Machine-learning estimates, not calculations

Calculations on YZn(100) on magnesium orthosilicate (100) with surrogate r2SCAN+rVV10 (remark: this method failed a lab check: work of separation) yield a work of interfacial separation of 1.26 J/m².
With surrogate r2SCAN+rVV10, we obtain for neodymium monotelluride (100) on scandium diboride (10-11) a work of interfacial separation of 1.6 J/m².
Calculations on F-43m InSb(110) on F-43m ScPtSb(110) with surrogate r2SCAN+rVV10 yield a work of interfacial separation of 1.7 J/m².
Calculations on nickel carbide (11-23) on zinc fluoride (100) with surrogate r2SCAN+rVV10 (remark: this method failed a lab check: work of separation) yield a work of interfacial separation of 0.82 J/m².
Calculations on Gd2BiO2(001) on AgScSe2(0001) with surrogate r2SCAN+rVV10 (remark: this method failed a lab check: work of separation) yield a work of interfacial separation of 1.87 J/m².
Calculations on titanium nitride (001) in contact with Mo-ended A15-type trimolybdenum silicide (001) with surrogate r2SCAN+rVV10 (remark: this method has passed no lab check, and failed one on pairs that react) yield a work of separation (WoS) of 2.37 J/m².
Calculations on zirconium monosilicide (111) on Ta3AlC2(0001) with surrogate r2SCAN+rVV10 yield a work of interfacial separation of 4.17 J/m².
Calculations on Nb4N5(100) on lanthanum oxybromide (001) with surrogate r2SCAN+rVV10 (remark: this method failed a lab check: work of separation) yield a work of interfacial separation of 0.63 J/m².
With surrogate r2SCAN+rVV10, we obtain for scandium arsenide (100) on Ni3Sn4(100) a work of interfacial separation of 1.98 J/m².
With surrogate r2SCAN+rVV10, we obtain for scandium antimonide (100) on barium orthovanadate (0001) (remark: this method failed a lab check: work of separation) a work of interfacial separation of 0.3 J/m².
With surrogate r2SCAN+rVV10, we obtain for NbPd3(001) on Zr3Ge(100) a work of interfacial separation of 3.93 J/m².
Calculations on tantalum(111) on strontium bismuth tantalate (100) with surrogate r2SCAN+rVV10 (remark: this method failed a lab check: work of separation) yield a work of interfacial separation of 4.03 J/m².